Surrogate-model predictions

[ML-predicted r2SCAN+rVV10] hexagonal Tc(10-10)/rhombohedral KSmS2(0001) interface (remark: this method failed a lab check: work of separation): ideal work of separation = 0.45 J/m²
[ML-predicted r2SCAN+rVV10] orthorhombic WP2(010)/orthorhombic TiSi(210) interface: ideal work of separation = 2.45 J/m²
[ML-predicted r2SCAN+rVV10] tetragonal NbAs(001)/orthorhombic CaTiO3(010) interface (remark: this method failed a lab check: work of separation): ideal work of separation = 2.75 J/m²
[ML-predicted r2SCAN+rVV10] cubic Si(110)/orthorhombic AlInN2(100) [wurtzite (11-20)] interface: ideal work of separation = 2.5 J/m²
[ML-predicted r2SCAN+rVV10] hexagonal TaS2(0001)/cubic GaSb(100) interface (remark: this method failed a lab check: work of separation): ideal work of separation = 0.6 J/m²
[ML-predicted r2SCAN+rVV10] P4/nmm TaMoN(001) on P6/mmm HfB2(10-11): ideal work of separation = 2.37 J/m²
[ML-predicted r2SCAN+rVV10] Ca-ended orthorhombic perovskite-structured CaSnO3(010)/NiAl(110) interface (remark: this method failed a lab check: a work of adhesion's change between two substrates): ideal work of separation = 1.1 J/m²
[ML-predicted r2SCAN+rVV10] cubic SrTl(111)/hexagonal Mn5Ge3(10-10) interface: ideal work of separation = 1.62 J/m²